Surrogate-model predictions

Within estimated HSE06 hybrid DFT, a defect pair of a Ti dopant on a Zr site and a Sn dopant on a Zr site in monoclinic ZrO2 (remark: shallow levels aren't counted) is found to have a donor level (1+/0) above E_v of 0.45 eV. Ca_i diffusion in 4H-SiC (q = +2) was studied in ML-r2SCAN meta-GGA, where its migration barrier equals 2.38 eV. A defect pair of interstitial Cr and a S dopant on an O site in monoclinic HfO2 was studied in surrogate HSE06 hybrid DFT, where its E_bind (energy cost of separating the pair) for S_O (q = +4) + Cr_i (q = +4) → (S_O–Cr_i) (q = +8) equals -2.55 eV. Within ML-predicted HSE06 hybrid DFT, a defect pair of interstitial Na and interstitial Co in theta-Al2O3 (space group No. 12) is found to have an E_bind (energy cost of separating the pair) for Co_i (q = +2) + Na_i (q = +1) → (Co_i–Na_i) (q = +3) of -0.96 eV. Within surrogate HSE06 hybrid DFT, a defect pair of interstitial Ni and Ag on a lattice site in diamond cubic Si is found to have an E_bind (energy cost of separating the pair) for Ag_Si (q = 0) + Ni_i (q = 0) → (Ag_Si–Ni_i) (q = 0) of 0.8 eV. Within ML-HSE06 hybrid DFT, Ag on Ga's site next to B on Ga's site in wurtzite GaN (space group P63mc) is found to have an E_bind (energy cost of separating the pair) for Ag_Ga (q = -1) + B_Ga (q = 0) → (Ag_Ga–B_Ga) (q = -1) of 0.51 eV. Within ML-HSE06 hybrid DFT, a vacancy of O next to interstitial Cu in alpha-quartz SiO2 (space group P3221) (remark: shallow levels aren't counted) is found to have a donor level (1+/0) above E_v of 5.53 eV. A defect pair of a Ti dopant on an Al site and a Fe dopant on an Al site in wurtzite AlN was studied in surrogate HSE06 hybrid DFT, where its E_bind (energy cost of separating the pair) for Fe_Al (q = -1) + Ti_Al (q = +1) → (Fe_Al–Ti_Al) (q = 0) equals 0.85 eV. Cd on Zn's site next to Na on Zn's site in wurtzite ZnO (space group P63mc) was studied in ML-estimated HSE06 hybrid DFT, where its E_bind (energy cost of separating the pair) for Cd_Zn (q = 0) + Na_Zn (q = -1) → (Cd_Zn–Na_Zn) (q = -1) equals -0.01 eV.